| compound | symmetry | theory | phonon contribution to the Helmholtz free energy (T = 298 K) [meV per atom] |
|---|---|---|---|
| IrMnRhSe6 | #163 | ML-r2SCAN+U | -26 |
| SrSbP | C2 | ML-r²SCAN | -38 |
| MgO2 | #139 | ML-r²SCAN | 58 |
| ClFO2 | #19 | ML-r²SCAN | 30 |
| CaCuZn30O32 | P4/mmm | ML-r²SCAN | 26 |
| Ca2O6RuZr | #87 | ML-r²SCAN | 34 |
| CsF6Ga3O6Se2 | #186 | ML-r²SCAN | 26 |
| CaO4RbV | #19 | ML-r²SCAN | 25 |
| KNp6O24RaTl8 | #115 | ML-r²SCAN | -7 |
| GeIr | #62 | ML-r²SCAN | -30 |
| Ag4Al2Si3Te9Zn2 | #2 | ML-r2SCAN+rVV10 | -45 |
| Cs2O9P2Rh2 | #2 | ML-r²SCAN | 47 |